These calculated values have been blurred a little, so none is exact

approximate HSE06 run on monoclinic HfO2, W_Hf substitution beside a Sn atom occupying a Hf site finished: charge-conserving binding energy for Sn_Hf(0) + W_Hf(0) → Sn_Hf–W_Hf(0) = 0.09 eV